Within ML-DFT (r2SCAN), the (211) surface of Cu1 Mg3 Sc4 in Im3̄m, no. 229 is found to have a work function of 3.39 eV.
Within an ML model of a learned potential, a-Si₁₅Ge₈Sb₆Te₃₅As₃₆ is found to have a dens. of 4.77 g/cm^3.
K6 Mo10 O33 in P1̄, no. 2 was studied in ML-hybrid DFT (HSE06), where its estimated bandgap energy equals 4.37 eV.
The (012) surface of Cu2 F1 H1 O1 in P2₁/m, no. 11 (from the bulk band edges) was studied in ML-DFT (r2SCAN), where its E_vac − E_VBM equals 5.28 eV.
Within ML-DFT (r2SCAN), Be2 Cu1 in Fd3̄m, no. 227 is found to have an intrinsic resistivity at 300 K of 5.3 μΩ cm.
amorphous Ge58N42 oxide was studied in ML-r2SCAN with HSE06's shift (remark: a learned potential made the glass; this method failed a lab check), where its estimated Tauc-plot optical bandgap equals 4.60 eV.
Within ML-r2SCAN+rVV10, double-layer Li₂SeO₃ (remark: this method failed a lab check) is found to have a work of separation W_sep of 0.254 J/m².
amorphous Ge37Ga12Al14Te24Se13 was studied in an ML model of a learned potential, where its dens. equals 4.77 g/cm^3.
Bi2 O5 Ti1 in Cmc2₁, no. 36 was studied in ML-hybrid DFT (HSE06), where its ε_inf equals 4.73.
Mg1 S5 Sr2 Zr1 in Cmc2₁, no. 36 was studied in ML-DFT (r2SCAN), where its shear modulus μ equals 26.3 GPa.
Ge1 Nb4 Se8 in P6₃mc, no. 186 was studied in ML-DFT (r2SCAN), where its intrinsic resistivity at 300 K equals 173 μΩ cm.
a Ta₃Sb/Ge (111) Schottky contact was studied in ML-DFT (r2SCAN), where its interfacial energy γ equals 0.85 J/m².
Within ML-r2SCAN with HSE06 band edges, a TiCo₂Ga/AlAs (001) Schottky contact (remark: this method failed a lab check) is found to have a barrier height Φ_Bn of 0.77 eV.
Ba1 Ca1 Zn1 in C2/m, no. 12 was studied in ML-OFR2, where its formation enthalpy equals -0.12 eV per atom.
Within ML-DFT (r2SCAN), Ag2 Cu4 Mg1 Ti1 in P4/mmm, no. 123 is found to have an intraband plasma frequency of 4.28 eV.
Within ML-r2SCAN and r2SCAN+rVV10, Cs2Ga2Te2SO in P2/m is found to have a total (electronic + ionic) dielectric constant of 7.9.
Within ML-DFT (r2SCAN), Mn9Ge2Si in P4/mmm is found to have a shear modulus μ of 75 GPa.
Within ML-DFT (r2SCAN), the (111) surface of In1 Ni9 Ti2 in P4/mmm, no. 123 is found to have a surface energy γ of 2.30 J/m².
The (001) surface of La1 Ru2 Si2 in I4/mmm, no. 139 was studied in ML-RPBE, where its RPBE-calculated nitrogen adsorption energy ΔE_N* equals -0.16 eV.
Within ML-hybrid DFT (HSE06), In on Cd's site in AgCd2AlO4 in I-42m (remark: further charges may be stable) is found to have a transition level ε(+/0) measured from the VBM of 1.33 eV.
Within ML-r2SCAN+rVV10, P63/mmc Hf3Al3C5(0001) on Im-3m Cs(110), fit 3 (remark: this method failed a lab check) is found to have a W_sep of 0.65 J/m².
Within ML-hybrid DFT (HSE06), the (10-1) surface of (NO)(PF6) in P21 (from the bulk band edges) is found to have an E_vac − E_VBM of 11.06 eV.
Al8 As12 Si15 V6 in Pnma, no. 62 was studied in ML-DFT (r2SCAN), where its intrinsic resistivity at 300 K equals 93 μΩ cm.
Within ML-r2SCAN+rVV10, La1 O9 Sn3 Sr2 in P3̄m1, no. 164 is found to have a bulk elastic modulus of 165 GPa.